# Properties predicted by machine learning for real and hypothetical materials

Crystal, Method, Remark, Schottky barrier height for holes [eV]
WN(0001)/Na₂PtO₂(001), ML-r2SCAN+rVV10 with HSE06 band edges, this method failed a lab check, 0.99
hexagonal Co(10-10)/AlN(11-20), ML-r2SCAN+rVV10 with HSE06 band edges, this method failed a lab check, 2.81
P42/mnm IrO2(100) on P2/c GdTaO4(010), ML-r2SCAN+rVV10 with HSE06 band edges, this method failed a lab check; 4f levels left out, 2.88
Cu(111)/MgCl₂(0001), ML-r2SCAN+rVV10 with HSE06 band edges, this method failed a lab check, 4.75
RuAl(110)/ZrGeTe₄(010), ML-r2SCAN+rVV10 with HSE06 band edges, this method failed a lab check, 0.34
Fm-3m Ca(111) on P63mc AlN(10-10), ML-r2SCAN+rVV10 with HSE06 band edges, this method failed a lab check, 3.16
NiB(010)/BaTiF₆(01-12), ML-r2SCAN+rVV10 with HSE06 band edges, this method failed a lab check, 5.77
Fm-3m La(100) on I-42d SiO2(110), ML-r2SCAN+rVV10 with HSE06 band edges, this method failed a lab check, 5.94
Ag(110)/HfPdSn(100), ML-r2SCAN+rVV10 with HSE06 band edges, this method failed a lab check, 0.28
hexagonal C(0001)/Sb₂Te₂Se(0001), ML-r2SCAN+rVV10 with HSE06 band edges, this method failed a lab check, 0.25
P63/mmc Hf(0001) on P4/nmm LaCuOSe(102), ML-r2SCAN+rVV10 with HSE06 band edges, this method failed a lab check, 1.65
Pnnm PtGe2(110) on Fm-3m CrN(100), ML-r2SCAN+rVV10 with HSE06 band edges, this method failed a lab check, 1.09